Estimates, from a fitted model

For each compound: ML-estimated fundamental gap [eV]; ML-estimated formation energy [eV/atom]; ML-estimated bulk modulus [GPa]; ML-estimated thermal conductivity k [W/mK]; ML-estimated Debye temperature Θ_D [K]
I<sub>6</sub>PdTl<sub>2</sub>, 1.06 -0.40 15.8 0.57 99.0
AgHg<sub>1.2</sub>Zn<sub>0.8</sub>AlTe<sub>4</sub>, 1.13 -0.37 42.4 0.71 173
RbSbIF3, 3.64 -2.2 15.9 0.62 149
O<sub>23</sub>Pd<sub>5</sub>Rb<sub>3</sub>S<sub>4</sub>Sc<sub>3</sub>, 2.35 -1.9 42.5 2.5 315
CaNiP2O6.98S0.02, 4.75 -2.6 80 3.1 533
AsRhS<sub>4</sub> [C2/m, monoclinic], 1.37 -0.36 39.5 7.9 280
Ba0.96Sr0.04Lu2O4, 5.00 -3.6 126 2.2 360
KRb2TmAlCl9, 6.57 -2.3 15.5 0.51 178
Ba<sub>2</sub>HfNa<sub>2</sub>Se<sub>5</sub> [C2/m, monoclinic], 2.15 -1.8 35.8 0.77 200
As<sub>3</sub>CeZn<sub>3</sub>, 0.33 -0.66 67 2.5 280
In3SbAs4, 0.48 -0.16 51 1.9 213
KZn0.03Mg0.97P, 1.90 -0.8 34.1 4.0 367
La<sub>8</sub>Ga<sub>0.05</sub>Sb<sub>1.95</sub>S<sub>15</sub>, 2.22 -2.0 60 0.9 272
Ce<sub>7.95</sub>Gd<sub>0.05</sub>Sb<sub>2</sub>S<sub>15</sub>, 1.95 -2.0 61 0.9 272
Ti<sub>0.99</sub>Y<sub>0.01</sub>O<sub>2</sub> [I4<sub>1</sub>/amd, tetragonal], 3.22 -3.3 185 10 604
Li<sub>2</sub>O<sub>9</sub>P<sub>2</sub>Te, 4.66 -2.2 57 2.8 473
Mn<sub>0.8</sub>Zn<sub>0.2</sub>Ga<sub>2</sub>Se<sub>4</sub>, 2.51 -0.79 44.2 2.4 237
Al<sub>0.33</sub>Ga<sub>0.67</sub>Sb, 1.06 -0.25 57 13 279
In<sub>0.74</sub>Fe<sub>0.26</sub>Sb, 0.30 -0.10 49.7 2.6 198
GeS<sub>3</sub>Tl<sub>2</sub>, 2.09 -0.44 20.7 0.56 145
Ti<sub>0.13</sub>Zr<sub>0.87</sub>S<sub>3</sub>, 1.76 -1.5 45.0 3.8 302
BaBrO<sub>2</sub>Sc, 4.91 -3.4 69 2.7 313
AgAl<sub>5</sub>Te<sub>8</sub>, 1.92 -0.56 33.8 1.6 202
AsCdLi, 0.60 -0.55 52 4.4 299